# Learned estimates of DFT results for known or invented materials

film of Au<sub>3</sub>Cu on a-Al<sub>2</sub>O<sub>3</sub> by ML-DFT (r2SCAN) (remark: a learned potential made the glass) => unrelaxed work of separation 0.66 J/m2
film of Sr<sub>3</sub>Pd on a-HfSiO<sub>4</sub> by ML-DFT (r2SCAN) (remark: a learned potential made the glass) => unrelaxed work of separation 2.30 J/m2
film of crystalline Al<sub>3</sub>Tl on a-HfO<sub>2</sub> by ML-DFT (r2SCAN) (remark: a learned potential made the glass) => unrelaxed work of separation 1.67 J/m2
crystalline OsRu on amorphous ZrO2 with 7 O/nm² between them by ML-DFT (r2SCAN) (remark: a learned potential made the glass) => unrelaxed work of separation 1.66 J/m2
W3Ca on amorphous ZrO2 with 2 O/nm² between them by ML-DFT (r2SCAN) (remark: a learned potential made the glass) => unrelaxed work of separation 3.18 J/m2
film of largely disordered CdHf on a-SiO<sub>2</sub> by ML-DFT (r2SCAN) (remark: a learned potential made the glass) => unrelaxed work of separation 1.61 J/m2
film of crystalline VSnC<sub>2</sub> on a-HfO<sub>2</sub> by ML-DFT (r2SCAN) (remark: a learned potential made the glass) => unrelaxed work of separation 0.94 J/m2
film of crystalline MoZrN<sub>2</sub> on a-HfO<sub>2</sub>, with 7 interfacial O atoms per nm² by ML-DFT (r2SCAN) (remark: a learned potential made the glass) => unrelaxed work of separation 4.13 J/m2
film of largely disordered Zr<sub>3</sub>Cu on a-ZrO<sub>2</sub>, with 7 interfacial O atoms per nm² by ML-DFT (r2SCAN) (remark: a learned potential made the glass) => unrelaxed work of separation 3.60 J/m2
film of crystalline OsRu on a-HfSiO<sub>4</sub> by ML-DFT (r2SCAN) (remark: a learned potential made the glass) => unrelaxed work of separation 0.91 J/m2
film of crystalline W<sub>3</sub>HfC<sub>4</sub> on a-Al<sub>2</sub>O<sub>3</sub> by ML-DFT (r2SCAN) (remark: a learned potential made the glass) => unrelaxed work of separation 1.38 J/m2
film of crystalline Nb<sub>3</sub>Ni on a-Al<sub>2</sub>O<sub>3</sub> by ML-DFT (r2SCAN) (remark: a learned potential made the glass) => unrelaxed work of separation 3.03 J/m2